Estimated by a model fitted to DFT

With surrogate HSE06, we obtain for Al on Hf's site next to Cu on Hf's site in polar orthorhombic HfO2 an energy released by the reaction Al_Hf(-1) + Cu_Hf(-3) → Al_Hf–Cu_Hf(-4) of 0.02 eV. With estimated HSE06, we obtain for a complex of the Mg_Si substitutional defect and interstitial Mn at nearest-neighbour separation in 4H-SiC (P63mc) (remark: shallow levels aren't counted) a transition level above valence band (+2/+1) of 0.1 eV. Calculations on the vanadium interstitial adjacent to a substitutional Al atom in elemental silicon (Si) with surrogate HSE06 yield an association energy for (Al(Si)-vanadium(i))¹⁺ formed from Al(Si)¹⁻ + vanadium(i)²⁺ (isolated defects minus complex) of 1.17 eV.